Neural-network predictions for materials that may not exist (not calculations):

CdCo₃O(PO₄)₃ (P2₁/m) | ML-r2SCAN+U | effective hole mass for density of states calculations: 6.2 m_0